Estimated by a model fitted to DFT

formula	theory	remark	result
TaSe3(10-1) (P21/m) deposited on MoTe2(0001) (P63/mmc)	ML-predicted r²SCAN+rVV10	this method failed a lab check: work of separation	work per unit area to separate the interface into two free surfaces 0.25 J/m²
P-3m1 Ta2C(0001) on I41/amd NbBO4(100)	ML-predicted r²SCAN+rVV10	this method failed a lab check: work of separation	work per unit area to separate the interface into two free surfaces 2.82 J/m²
Y2BiO2(103) (I4/mmm) deposited on Th(100) (Fm-3m)	ML-predicted r²SCAN+rVV10	-	work per unit area to separate the interface into two free surfaces 1.63 J/m²
CoGa(110) (Pm-3m) deposited on SrPo(100) (Fm-3m)	ML-predicted r²SCAN+rVV10	this method failed a lab check: work of separation	work per unit area to separate the interface into two free surfaces 0.83 J/m²
Au(110) (Fm-3m) deposited on Ti3InN(100) (Pm-3m)	ML-predicted r²SCAN+rVV10	-	work per unit area to separate the interface into two free surfaces 3.07 J/m²
Lu2Ti2O7(100) (Fd-3m) deposited on ZnAl2S4(100) (Fd-3m)	ML-predicted r²SCAN+rVV10	-	work per unit area to separate the interface into two free surfaces 1.51 J/m²
ζ-Fe2N-type W2C(111) covered by Ce(111)	ML-predicted r²SCAN+rVV10	this method has passed no lab check, and failed one on pairs that react	reversible work per unit area to separate the interface into two free surfaces 3.69 J/m²
TiRu(110) (Pm-3m) deposited on NiAs(10-10) (P63/mmc)	ML-predicted r²SCAN+rVV10	-	work per unit area to separate the interface into two free surfaces 3.31 J/m²
NaBr(100) (Fm-3m) deposited on LaN(100) (Fm-3m)	ML-predicted r²SCAN+rVV10	-	work per unit area to separate the interface into two free surfaces 0.35 J/m²
NaI(100) (Fm-3m) deposited on HfGeO4(001) (I41/a)	ML-predicted r²SCAN+rVV10	-	work per unit area to separate the interface into two free surfaces 0.26 J/m²
Co2FeAl(111) (Fm-3m) deposited on TaS2(0001) (P63/mmc)	ML-predicted r²SCAN+rVV10	-	work per unit area to separate the interface into two free surfaces 1.91 J/m²
CoPt(100) (P4/mmm) deposited on Cu(111) (Fm-3m)	ML-predicted r²SCAN+rVV10	-	work per unit area to separate the interface into two free surfaces 3.65 J/m²